These calculated values have been blurred a little, so none is exact.

The Qd that approximate DFT-r2SCAN assigns to Ta migration by the vacancy mechanism in Cu (Fm-3m, fcc, on Cu's site, paired with a vacancy of Cu) is 1.3 eV.
Our approximate DFT-HSE06 estimate of the association energy for neutral defects (energy released on pairing) for the V_Mo–Ti_Mo complex in molybdenite (MoS2) (#194) is about 1.1 eV.
Property: segregation energy ΔE_seg vs. bulk; system: S for Ge in plane 5 (site 8, with 1 Ge and 3 Si as neighbours) at a contact of amorphous Ti0.50(Si,Ge)0.50 on Si0.5Ge0.5, wide sample 3; approximate HSE06+SOC value: -0.89 eV.
Q: What is the approximate DFT-r2SCAN upper limit on E_mig for 3D diffusion for N hopping between interstitial positions in monoclinic ZrO2 (#14, monoclinic, 3- charge state) (remark: The r2SCAN search in 96 sites also met a path whose top is at only about 1.2 eV)? A: 3.0 eV.
With the approximate DFT-r2SCAN functional, the association energy for (F_O–V_O)^{2+} formed from F_O^{1+} + V_O^{1+} (energy released on pairing) for the V_O–F_O complex in bixbyite In2O3 (#206) works out to -0.2 eV.
With the approximate DFT-r2SCAN functional, the upper limit on E_mig for 3D diffusion for O-vacancy-assisted migration of O-site C in trigonal GeO2 (#152, α-quartz, 2- charge state) works out to 3.2 eV.
In approximate DFT-HSE06, the association energy for Fermi energy at the conduction band edge (energy released on pairing) associated with the V_C–Ti_Si complex in 4H-SiC (#186) is about 2.99 eV.
The approximate DFT-HSE06 prediction for the (0/1+) CTL above the VBM of In on Si's site next to interstitial Si in diamond cubic Si (Fd-3m) is about 0.9 eV.
Checked the approximate HSE06+SOC segregation energy ΔE_seg vs. bulk for B for Ge in plane 2 (site 6, with 3 Ge and 1 Si as neighbours) at a contact of amorphous Ti0.50(Si,Ge)0.50 on Si0.5Ge0.5, wide sample 6 and got -0.42 eV.
For the Si0.5Ge0.5/Si(001) heterojunction with F incorporated interstitially at the interface (0.84×10¹⁴ per cm²) (remark: the alloy is an ordered stand-in), approximate DFT-r2SCAN gives the E_seg (from bulk Si) as 0.05 eV.
Property: 3D migration barrier; system: Cr hopping between interstitial positions in rhombohedral LaAlO3 (#167, rhombohedral, 2+ charge state, unpaired electrons: 4); approximate DFT-HSE06 value: 2.28 eV.
The approximate DFT-HSE06 prediction for the (1−/0) CTL below the CBM of the V_O–F_O complex in monoclinic HfO2 (#14) is 0.2 eV.
In approximate DFT-HSE06, the metastable (4−/3−) CTL above the VBM associated with V_Hf in o-HfO2 (#29) (remark: v_Hf(-4) may not be converged; v_Hf can rearrange into a lower defect) is 1.41 eV.
